Machine-learning estimates, not calculations

Co_C–V_C pair in the +2 charge state in SiC (P63mc) (4H) was studied in surrogate r2SCAN, where its diffusion barrier equals 4.78 eV.